Surrogate-model predictions

At the ML-predicted HSE06 level, substitutional W on the Hf sublattice next to a Ni interstitial in HfO2 (Pca21) shows a binding energy for all-neutral constituents of 0.62 eV.